Estimates for ideal, clean interfaces

Formula, Method, Remark, Result
Ti₂AlC (0001) grown on K (100), surrogate r²SCAN+rVV10, -, separation work 0.8 J m⁻²
P63/mmc Re(10-10) on F-43m CuCl(110), surrogate r²SCAN+rVV10, this method failed a lab check: work of separation, separation work 1.88 J m⁻²
FeAl₆ (111) grown on rhombohedral Al₂O₃ (011̄2), surrogate r²SCAN+rVV10, this method failed a lab check: work of separation, separation work 1.62 J m⁻²
Pnnm PtO2(110) on Pa-3 MgSe2(110), surrogate r²SCAN+rVV10, -, separation work 2.41 J m⁻²
TiGa₃ (001) grown on LaSe (100), surrogate r²SCAN+rVV10, -, separation work 1.5 J m⁻²
LuMg (110) grown on Ba₃SiO₅ (110), surrogate r²SCAN+rVV10, this method failed a lab check: work of separation, separation work 1.63 J m⁻²
Mg₄Ta₂O₉ (0001) grown on SrO (100), surrogate r²SCAN+rVV10, -, separation work 1.29 J m⁻²
Fddd Sc2Se3(001) on F-43m ZnSe(110), surrogate r²SCAN+rVV10, -, separation work 0.96 J m⁻²
Au (110) grown on fcc Co (110), surrogate r²SCAN+rVV10, -, separation work 3.03 J m⁻²
P42/nmc ZrO2(101) on Pmn21 Ag3PS4(100), surrogate r²SCAN+rVV10, -, separation work 0.65 J m⁻²
Pt₂Si (100) grown on SrS₂ (001), surrogate r²SCAN+rVV10, this method failed a lab check: work of separation, separation work 1.87 J m⁻²
P63/mmc TaS2(0001) on P42/mnm TaO2(101), surrogate r²SCAN+rVV10, -, separation work 1.52 J m⁻²
B₆P (101̄1) grown on BiInO₃ (010), surrogate r²SCAN+rVV10, -, separation work 2.91 J m⁻²
P4/mmm FePt(100) on P63/mmc PtSn(10-11), surrogate r²SCAN+rVV10, -, separation work 3.06 J m⁻²
HfGe₂ (001) grown on CoGe (100), surrogate r²SCAN+rVV10, -, separation work 2.56 J m⁻²
CuS (0001) grown on RbCl (110), surrogate r²SCAN+rVV10, this method failed a lab check: work of separation, separation work 0.43 J m⁻²
Na (110) on top of zircon-structured HfSiO₄ (101), surrogate r²SCAN+rVV10, this method failed a lab check: a work of adhesion's change between two substrates, ideal work of separation (W_sep) 1.05 J m⁻²
Ir (111) grown on RuB₂ (100), surrogate r²SCAN+rVV10, -, separation work 4.71 J m⁻²
Y(0001) on ZrO2(100) (polar orthorhombic hafnia structure), surrogate r²SCAN+rVV10, this method failed a lab check: a work of adhesion's change between two substrates, ideal work of separation (W_sep) 2.48 J m⁻²
Ni₃Sn₄ (001) grown on PbS (110), surrogate r²SCAN+rVV10, this method failed a lab check: work of separation, separation work 1.07 J m⁻²
ZrNi₃ (0001) grown on LiO (0001), surrogate r²SCAN+rVV10, this method failed a lab check: work of separation, separation work 1.41 J m⁻²
BaH₂ (100) grown on SnF₄ (001), surrogate r²SCAN+rVV10, -, separation work 1 J m⁻²
FePt (100) grown on Ag₂SO₄ (111), surrogate r²SCAN+rVV10, this method failed a lab check: work of separation, separation work 1.43 J m⁻²
P213 RhSi(110) on P63/mmc InGaO3(10-12), surrogate r²SCAN+rVV10, this method failed a lab check: work of separation, separation work 2.04 J m⁻²
Re(0001) on MgAl2O4(001) (spinel structure), surrogate r²SCAN+rVV10, this method failed a lab check: a work of adhesion's change between two substrates, ideal work of separation (W_sep) 0.9 J m⁻²
CdCN₂ (011̄2) grown on Ta₃I₇ (001), surrogate r²SCAN+rVV10, -, separation work 0.23 J m⁻²
Fm-3m HgF2(111) on Fm-3m K2PtCl6(111), surrogate r²SCAN+rVV10, -, separation work 0.44 J m⁻²
Pm-3m HoTl(111) on C2/m TaAs2(20-1), surrogate r²SCAN+rVV10, -, separation work 2.26 J m⁻²
Pbam Ru5Si3(110) on P-4m2 AlInP2(100) [zincblende (110)], surrogate r²SCAN+rVV10, this method failed a lab check: work of separation, separation work 3.1 J m⁻²
Pnnm PtGe2(110) on P-6m2 TaN(10-11), surrogate r²SCAN+rVV10, -, separation work 3.11 J m⁻²
TmAu (100) grown on Ti₉Se₂ (010), surrogate r²SCAN+rVV10, -, separation work 2.6 J m⁻²
hexagonal MoTe₂ (0001) grown on K₃Sb (0001), surrogate r²SCAN+rVV10, -, separation work 0.34 J m⁻²